Estimates from a network trained on simulations.

| Crystal | Theory | Remark | Electron barrier height [eV] |
|---|---|---|---|
| V3Ge/ZnS(001) | ML-r2SCAN with HSE06 band edges | this method failed a lab check | 1.28 |